* Y3MgIn3Rh (P2/m): ML-r2SCAN meta-GGA plasma frequency 3.67 eV
* Sr16Sc5Al5O32 (Pm): ML-HSE06 hybrid DFT predicted band gap 3.68 eV
* Sc4Bi3Sb (Pm-3m): ML-r²SCAN+rVV10 average linear thermal expansion coefficient at 300 K 11.2 ×10⁻⁶ K⁻¹
* amorphous Si40Te35S25: ML-r²SCAN+rVV10 (remark: a learned potential made the glass) modulus of elasticity in tension 20.1 GPa
* Ge13Se74Te13 glass: ML-r²SCAN+rVV10 (remark: a learned potential made the glass) modulus of elasticity in tension 13.7 GPa
* Ni2CuC2 (R-3m): ML-r²SCAN+rVV10 rigidity modulus 68 GPa
* Na2KUCl6 (Fm-3m): ML-HSE06 hybrid DFT predicted band gap 3.05 eV
* Ca3MoO6 (R3): ML-vdW-DF-cx predicted band gap 2.68 eV
* Sr2Ni4ZnSb3 (P-4m2): ML-r2SCAN meta-GGA rigidity modulus 35.2 GPa
* Si0.6Ca0.4OxNy glass (N/(N+O) = 0.39): ML-r²SCAN+rVV10 (remark: a learned potential made the glass) mass density 2.88 g/cm³
* TiOS (P-1): ML-HSE06 with spin-orbit coupling where it matters, averaged at 300 K, over all directions ⟨mh*⟩ (HSE06) 0.86 m₀
* Y4SiS3 (I4/mmm): ML-r²SCAN+rVV10 rigidity modulus 60 GPa
* amorphous SiO2/HfO2 with a mixed-oxide dipole layer (75% Nb, 25% U): ML-r2SCAN meta-GGA (remark: a learned potential made the glass; this method failed a lab check; the HfO2 is largely crystalline) threshold voltage shift -0.259 V
* Zn0.0625Cd0.4375Mg0.5Se–AlSb heterointerface (substrate: InP(001)): ML-HSE06 with spin–orbit coupling (remark: this method failed a lab check) barrier height for electrons going from Zn0.0625Cd0.4375Mg0.5Se to AlSb 0.59 eV
* amorphous Hf71Mg29 oxynitride with 50% N: ML-r²SCAN+rVV10 (remark: a learned potential made the glass) energy of formation -2.53 eV atom⁻¹
* SrCa3Ga2WO10 (I4/mmm): ML-HSE06 hybrid DFT ε∞ 3.89
* Al0.48Ti0.23Si0.18La0.11O1.705 glass: ML-r²SCAN+rVV10 (remark: a learned potential made the glass) modulus of elasticity in tension 111 GPa
* CaBiTaO5 (P21/c): ML-r2SCAN meta-GGA effective mass of electrons 1.27 m₀
* B0.68Sr0.32O1.34 glass: ML-r²SCAN+rVV10 (remark: a learned potential made the glass) mass density 3.17 g/cm³
* SrYScTe4(1 0 0) surface (P2/m), from the bulk band edges: ML-r²SCAN+rVV10 valence band maximum below the vacuum level 4.02 eV
* AlAs3O9 (C2/c): ML-r²SCAN+U rigidity modulus 43.2 GPa
* E-type gadolinium disilicate (Pnma): ML-r2SCAN meta-GGA effective mass of electrons 11.9 m₀
* Y3ErGe2Ir4 (Immm): ML-r2SCAN meta-GGA plasma frequency 3.07 eV
* amorphous Ta42Ga27Y23Ge8 oxide: ML-r²SCAN+rVV10 (remark: a learned potential made the glass) energy of formation -2.90 eV atom⁻¹